These calculated values have been blurred a little, so none is exact

Formula	Space group	System	Method	Remark	Result
wurtzite GaN	P63mc	complex of a C_N substitution and Ca replacing a Ga atom	approximate HSE06	-	binding energy (positive if they attract) (Fermi level at mid-gap) -0.57 eV
Si-I	-	nearest-neighbour configuration of C occupying one Si site and Bi on the Si sublattice	approximate HSE06	-	binding energy for all-neutral constituents 0.4 eV
HfO2	Pca21	nearest-neighbour pair of the Ta-on-Hf substitution and one H atom in an interstitial position	approximate HSE06	-	reaction energy gain for Ta_Hf(+1) + H_i(-1) → Ta_Hf–H_i(0) 0.52 eV
4H-SiC	P63mc	C vacancy in the first coordination shell of H at an interstitial site	approximate HSE06	-	fixed-charge binding energy (q = +1) 2.29 eV
monoclinic ZrO2	-	nearest-neighbour pair of Y occupying one Zr site and Ca at a site normally held by Zr	approximate HSE06	the host may rearrange around Ca_Zr–Y_Zr(0); the host may rearrange around Ca_Zr(0)	association energy for Ca_Zr(0) + Y_Zr(0) → Ca_Zr–Y_Zr(0) 0.73 eV
β-Ga2O3	C2/m	Si on Ga's site next to Zr on Ga's site	approximate HSE06	-	binding energy (positive if they attract) (between neutral defects) -0.52 eV
2H-WS2	-	W monovacancy directly beside a vacancy on the S sublattice	approximate HSE06	-	binding energy evaluated at the valence band's top 1.89 eV
wurtzite BeO	-	vacancy of O next to a vacancy of O	approximate HSE06	-	reaction energy gain for v_O(-2) + v_O(0) → v_O–v_O(-2) 1.3 eV